Machine-learning estimates (not calculations)

* CsNa2VS4 (space group I-42m), V vacancy, in the growth that favours it most: ML-r2SCAN+rVV10 with HSE06 band edges (remark: further charges may be stable) defect formation energy at mid-gap 1.77 eV
* amorphous SiO2/HfO2 with an oxide layer of 75% Pt and 25% Po: ML-DFT (r2SCAN) (remark: a learned potential made the glass; this method failed a lab check; the HfO2 is largely crystalline) gate threshold voltage shift -0.620 V
* orthorhombic ScAlO3(100) on top of rock-salt MgO(100): ML-r2SCAN+rVV10 (remark: this method failed a lab check) work of separation per unit area 1.14 J/m²
* CdNi4Pd2Au3 (space group P-3m1): ML-DFT-LDA compression modulus 196 GPa
* Ho3CuSbTe6 (space group P-6): ML-DFT (r2SCAN) formation energy from the elements -1.07 eV atom⁻¹
* Rh(001) on WB(112) (α-MoB structure): ML-r2SCAN+rVV10 (remark: this method failed a lab check) interface separation energy 5.11 J/m²
* Mg2ZrO4 (space group Pbam): ML-DFT (r2SCAN) formation energy from the elements -3.24 eV atom⁻¹
* InIr3Te2S3 (space group Cm): ML-DFT (r2SCAN) ion-clamped dielectric constant (r²SCAN) 17.7
* U2Ni2In (space group P4/mbm), neutral Ni vacancy, Ni-rich: ML-DFT (r2SCAN) formation energy E_f 1.28 eV
* HgZnS2 (space group Pmn21), lithium-for-zinc substitution: ML-r2SCAN with HSE06 band edges (remark: further charges may be stable) (1+/0) thermodynamic transition level above the valence band edge 0.08 eV
* Sr6Hf2Ti4Ge3O24 (space group I-4): ML-DFT (r2SCAN) isotopically pure average lattice thermal conductivity at 300 K (r2SCAN, BTE) 3.15 W/m·K
* olivine-type LiCaAsO4, 300 K: ML-r2SCAN+U κ_L (isotopically pure) 2.64 W/m·K